Q: What does ML-r2SCAN+D3 give for amorphous silicon-antimony-selenium-sulfur (3 at.% Si, 24 at.% Sb, 65 at.% Se and 8 at.% S) (remark: a learned potential made the glass)?
A: The formation energy is -0.11 eV atom⁻¹.